According to ML-HSE06, AgGaSeS [#24] has a predicted E$_g$ of 1.87 eV.
According to ML-GW (G0W0 from r²SCAN), Cs2NaY(BH4)6 [Fm-3] has a predicted E$_g$ of 8.63 eV.
According to ML-HSE06, Sr6MnO8 [Pca21] has a predicted E$_g$ of 2.97 eV.
At the ML-HSE06 level, La$_3$Mg$_2$RuO$_9$ [#14] shows a predicted E$_g$ of 2.64 eV.
At the ML-HSE06 level, BaPtTaO$_6$ [#149] shows a predicted E$_g$ of 0.45 eV.
At the ML-HSE06 level, KRbAgP [#11] shows a predicted E$_g$ of 1.80 eV.
At the ML-HSE06 level, NaSrLi6Mn6Cl24 [P-1] shows a predicted E$_g$ of 0.58 eV.
According to ML-HSE06 with spin-orbit coupling, ReSbTe [#31] has a predicted E$_g$ of 0.51 eV.
At the ML-HSE06 level, CaHfTi$_3$CoO$_{11}$ [#9] shows a predicted E$_g$ of 2.66 eV.
At the ML-HSE06 level, Mg$_8$Cd$_8$O$_{15}$S [#1] shows a predicted E$_g$ of 2.41 eV.
At the ML-HSE06 level, RbAu [#216] shows a predicted E$_g$ of 2.97 eV.
According to ML-HSE06, TiHf2O6 [Cmm2] has a predicted E$_g$ of 4.40 eV.
According to ML-G0W0 from HSE06 with spin-orbit coupling, Zn$_3$HgTe$_4$ [#215] has a predicted E$_g$ of 1.62 eV.
At the ML-HSE06 level, NH4HF2 [Pmna] shows a predicted E$_g$ of 9.36 eV.
At the ML-HSE06 level, PtIrO$_4$ [#65] shows a predicted E$_g$ of 0.00 eV.
According to ML-DD-r²SCANH with spin-orbit coupling, KAl6O2N5 [P-4m2] has a predicted E$_g$ of 5.94 eV.
At the ML-DD-r²SCANH with spin-orbit coupling level, RbNaHfF$_6$ [#95] shows a predicted E$_g$ of 11.26 eV.
At the ML-HSE06 level, ZrTi$_6$ZnNi$_2$Ir [#38] shows a predicted E$_g$ of 0.00 eV.
According to ML-HSE06, Na$_2$YCrS$_4$ [#10] has a predicted E$_g$ of 2.44 eV.
According to ML-HSE06, C15H12Cl2N2 [P-1] has a predicted E$_g$ of 3.76 eV.
According to ML-PBE0, NdAlO3 [Pnma] (remark: 4f levels left out) has a predicted E$_g$ of 6.96 eV.
According to ML-HSE06, MnRuAu [P4/nmm] has a predicted E$_g$ of 0.00 eV.
At the ML-GW (G0W0 from r²SCAN) level, SrLa3Cd2Cu3S9 [Pnma] shows a predicted E$_g$ of 2.11 eV.
At the ML-evGW0 level, Ca$_2$SiO$_4$ [#14] shows a predicted E$_g$ of 8.29 eV.